## Ga₄Nb₂O₁₇Zr₃ (space group P1, no. 1)
ML-DFT-HSE06 results
linear birefringence: 0.09

## H₁₄N₂₃O (space group P1̄, no. 2)
ML-r2SCAN+rVV10 shifted to the HSE06 gap results
photon energy at which the direct absorption coefficient reaches 10 μm⁻¹: 5.4 eV

## La3Cu4In7 (space group C2/m)
ML-DFT-r2SCAN results
resistivity × MFP, worst axis: 34 ×10⁻¹⁶ Ω m²

## CSi₁₂Ta₂₀ (space group P2/m, no. 10)
ML-DFT-r2SCAN results
B/G: 1.8